Predictions of a model fitted to DFT for possibly hypothetical materials (not calculations)

formula  functional  remark  Schottky barrier Φn [eV]
AuSb2 on AlN(0001)  ML-r²SCAN with HSE06 band edges  this method failed a lab check  2.1
ErBi on Si(110), with segregated Ca  ML-r²SCAN with HSE06 band edges  this method failed a lab check; 4f levels left out  0.5
La4Rh3 on cadmium sulfide (0001)  ML-r²SCAN with HSE06 band edges  this method failed a lab check  -0.4
Lu5Si3 on AlN(000-1)  ML-r²SCAN with HSE06 band edges  this method failed a lab check  2.3
ZrSi2 on c-BN(001)  ML-r²SCAN with HSE06 band edges  this method failed a lab check  3.2
Ru2B3 on diamond (001)  ML-r²SCAN with HSE06 band edges  this method failed a lab check  4.7
YIn3 on H-terminated diamond(110)  ML-r²SCAN with HSE06 band edges  this method failed a lab check  4.8
CoAl on ZnO(0001)  ML-r²SCAN with HSE06 band edges  this method failed a lab check  -0.8
Ti3Ga on aluminum nitride (0001)  ML-r²SCAN with HSE06 band edges  this method failed a lab check  2.8
Nb6C5 on AlGaN2 (0001)  ML-r²SCAN with HSE06 band edges  this method failed a lab check  2.0
TiNi2Ga on gallium antimonide (001)  ML-r²SCAN with HSE06 band edges  this method failed a lab check  0.3
ScRh on AlGaN2 (10-10)  ML-r²SCAN with HSE06 band edges  this method failed a lab check  1.5
pentatantalum trisilicide on β-Ga2O3 (-201)  ML-r²SCAN with HSE06 band edges  this method failed a lab check  0.0
HfPt3 on F-terminated diamond(001)  ML-r²SCAN with HSE06 band edges  this method failed a lab check  1.2
ZrNi3 on gallium nitride (0001)  ML-r²SCAN with HSE06 band edges  this method failed a lab check  1.2
titanium disilicide on c-BN (110)  ML-r²SCAN with HSE06 band edges  this method failed a lab check  2.9